Within ML-r²SCAN, YScN2 in #166 is found to have a shear modulus of 143 GPa.
Within ML-r2SCAN+rVV10, Ca2MnO3 in #36 is found to have a shear modulus of 30 GPa.
Within ML-r2SCAN+rVV10, MgBe4Se2S3 in #36 is found to have a shear modulus of 47 GPa.
Fe10Cu8NiPt3 in P4/mmm was studied in ML-r²SCAN, where its shear modulus equals 65 GPa.
Within ML-r²SCAN, Hf4Zn9FeB2N14 in #2 is found to have a shear modulus of 74 GPa.
Ba3PCl3 in #221 was studied in ML-r2SCAN+rVV10, where its shear modulus equals 18 GPa.
Within ML-r²SCAN, MgZr3N4 in #194 is found to have a shear modulus of 150 GPa.
ZrRh2Ge in #62 was studied in ML-r²SCAN, where its shear modulus equals 66 GPa.